Machine-learning estimates for real and hypothetical materials:

We ran ML-r2SCAN meta-GGA on the (031) surface plane of TiSi (No. 62) and found that its E_vac − EF is 4.20 eV.

When the (10-11) surface plane of Y4Ag2Bi7C (No. 194) is calculated with ML-r²SCAN+rVV10, the E_vac − EF is 4.16 eV.

We ran ML-r2SCAN meta-GGA on the (110) surface plane of RuAg (No. 221) and found that its E_vac − EF is 4.61 eV.

We ran ML-r2SCAN meta-GGA on the (130) surface plane of CrMo2Si6 (No. 63) and found that its E_vac − EF is 4.51 eV.